Estimates, from a fitted model

For each compound: ML-estimated band-gap energy [electronvolts]; ML-estimated Debye θ [K]
LaN5Si2.85Ca0.15: 4.5 670
Ba3C2N4: 3.3 230
Gd2Mn(SO4)2(TeO3)2: 3.9 320
Rb2AgSbI3Br9: 1.4 110
YNbS4: 1.6 300
Ba0.6Sr2.4Bi4S9: 1.2 220
Hf0.8Zr0.2Se2: 1.0 200
Rb2Mn0.06Hg5.94S7: 1.6 150